Estimated by a model fitted to DFT

ML-HSE06 gives the Cd_Si-S_N complex in β-Si3N4 a binding energy with pair and constituents neutral of 5.25 eV.